# Values estimated by a neural network for known or invented materials

With ML-HSEsol, we obtain for monoclinic ordered Ta0.5Nb0.5RhO4 (space group P21, monoclinic) an estimated E_gap of 2.3 eV.

Calculations on tetragonal GaAg3SnHg3Te4Se4 (space group I4mm, tetragonal) with ML-HSEsol yield an estimated E_gap of 0.3 eV.

With ML-HSE06, we obtain for tetragonal Li12AgAs5Si6O29 (space group P4mm, tetragonal) an estimated E_gap of 4.3 eV.

With ML-HSE06, we obtain for NiCu2GaO4 (space group Cm) an estimated E_gap of 0.6 eV.

Calculations on monoclinic CsSnMnCl5 (space group C2/c, monoclinic) with ML-HSE06 yield an estimated E_gap of 3.7 eV.

Calculations on trigonal ordered Cs1.5Na0.5ZnF4 (space group P-3m1, trigonal) with ML-HSE06 yield an estimated E_gap of 7.2 eV.

With ML-G0W0 with spin-orbit coupling, we obtain for CsRbZn2Sb2 (space group P1) an estimated E_gap of 1.2 eV.

Calculations on Ti4Cd2O (space group C2/m) with ML-HSE06 yield an estimated E_gap of 0.0 eV.

Calculations on triclinic C11H9FTa2O3 (space group P-1, triclinic) with ML-HSE06 yield an estimated E_gap of 3.5 eV.

Calculations on cubic Mg3Te4Se2 (space group Pa-3, cubic) with ML-G0W0 with spin-orbit coupling yield an estimated E_gap of 2.0 eV.

With ML-HSE06, we obtain for orthorhombic FrLiAm2O4 (space group Cmcm, orthorhombic) an estimated E_gap of 1.8 eV.

With ML-HSE06, we obtain for cubic LiZrWGa (space group F-43m, cubic) an estimated E_gap of 0.0 eV.